Read every value below as a machine-learned estimate of what the stated method would give, not as a calculation or measurement. Some random noise has been added.

The ML-estimated r2SCAN+rVV10 prediction for the relaxed work of separation (cost per unit area of detaching the film, with the impurity on the more favourable face) of the Nb(110)/Nb2O5(111) (B-type pentoxide structure) interface after the addition of C at a dose of 7.9e14 cm^-2 (remark: this method failed a lab check: a work of adhesion's change between two substrates) is about 2.1 J/m2.
Our ML-estimated r2SCAN estimate of the dopant segregation energy for one Ta atom in an interstitial position located at the SiGe(110)/Pd boundary (remark: an idealized interface) is about -3.3 eV.
When a single Ag interstitial directly beside the B_i defect in SiGe, ordered as zinc blende (the real alloy is random) is treated with ML-estimated HSE06, the binding energy (neutral pair relative to its separate neutral parts, positive if bound) is 1.1 eV.
We report the ML-estimated r2SCAN interfacial dopant segregation energy for interstitial Pt at the interface that Si(001) forms with CuAl2 (relaxed from COD 9012196) (remark: an idealized interface) as -3.3 eV.
For the film-substrate work of separation (including relaxation, with the impurity remaining on the surface where it is more stable) for the Mo(110)/TaN-ended ε-Fe2N-type Ta2N(10-11) interface with B at a dose of 9.2e14 cm^-2 (remark: this method has passed no lab check, and failed one on pairs that react), the ML-estimated r2SCAN+rVV10 value is 4.0 J/m².
In the case of the Hf interstitial and an interstitial Zn atom side by side in HfSiO4, the pairing energy (isolated neutral defects minus neutral pair, positive if bound) from ML-estimated HSE06 is 0.27 eV.
For reference, the ML-estimated r2SCAN interfacial segregation energy for the C-on-Si substitution placed at the ErSi (CrB type)-on-Si(110) interface (remark: an idealized interface) is -0.9 eV.
Within ML-estimated r2SCAN+rVV10, the separation energy per unit area (after relaxation, impurity kept on the side that minimizes the energy) for an overlayer of Y(0001) on δ-MoN-type MoN(10-10) with a sheet density of 2.3e14 C atoms per cm² at the buried interface (remark: this method has passed no lab check, and failed one on pairs that react) comes to about 2.8 J/m².
For an interstitial Na atom in the interfacial region of CoSi2 (fluorite type)/Si(111) (remark: an idealized interface), ML-estimated r2SCAN gives the segregation energy as about -0.73 eV.
For a vacancy with one Mg and one Ga on neighbouring lattice sites in Si (Fd-3m), the total binding energy (neutral cluster relative to all its separate neutral parts, positive if bound) at the ML-estimated HSE06 level of theory is 3.8 eV.
Question: For the Mo-on-Si substitution in the first coordination shell of substitutional C on the Si site in silicon, what is the defect binding energy (pair and separate parts all uncharged, positive means bound) in ML-estimated HSE06? Answer: 1.10 eV.
Density functional theory with ML-estimated r2SCAN puts the interface segregation energy (lowest-energy interface site minus semiconductor bulk site) for an extra Ru atom between lattice sites at the interface of Ge(001) with an overlayer of Ga (α-gallium) (remark: an idealized interface) at about -3.6 eV.
In this work, the defect-pair binding energy (all species neutral, positive for attraction) for the Zn_i defect taken up by the V_S defect in WS2 (P63/mmc) at the ML-estimated HSE06 level is 2.1 eV.
Q: What is the ML-estimated HSE06 pair dissociation energy (energy needed to split the neutral pair into isolated neutral defects) for the nearest-neighbour configuration of one As atom in place of a host O atom and In substituting for Zr in monoclinic ZrO2? A: 1.4 eV.
Entry for a film of Tl(0001) on KBr(001) (rock salt structure) with P at 1.42 monolayer coverage at the interface (remark: not checked against measurements): ML-estimated r2SCAN work of separation (relaxed separated slabs minus the joined interface, per unit area, with the impurity on its preferred side) = 0.08 J/m².
